These calculated values have been blurred a little, so none is exact.

System: CdZnTe2(001) (P-4m2) [zincblende (100)] on top of RuAs2(101) (Pnnm); functional: approximate r²SCAN+rVV10; work of separation: about 1.57 J/m².
[approximate r²SCAN+rVV10] The work of separation for InS(100) (Pnnm) on top of Ta3N5(001) (Cmcm) is 0.7 J/m².
Result for a defect pair of an aluminum-for-hafnium substitution and a fluorine-for-oxygen substitution in HfZrO4 (Pc, No. 7, ordered mixed crystal), approximate HSE06 level, binding energy (positive if they attract) (between neutral defects): about 4.6 eV.
Our approximate HSE06 estimate of the metastable transition level below conduction band (+2/+1) for O on P's site next to a vacancy of P in zinc-blende InP (F-43m) (remark: the host may rearrange around O_P–v_P(+2)) is 0.0 eV.
As for the Fe-for-Al or Fe-for-In substitution at the heterointerface of In0.5Al0.5As on (001)-oriented InP (sheet concentration of 1.43×10¹⁴ atoms/cm²), the segregation energy (from the interior of In0.5Al0.5As) with approximate r2SCAN comes out at -0.16 eV.
The approximate r2SCAN number for the transition level above valence band (+1/0) of a defect pair of a tungsten-for-hafnium substitution and a zirconium vacancy defect in HfZrO4 (Pc, No. 7, ordered mixed crystal) (remark: the host may rearrange around W_Hf–v_Zr(+1); a level of W_Hf–v_Zr may be missing) is about 0.22 eV.
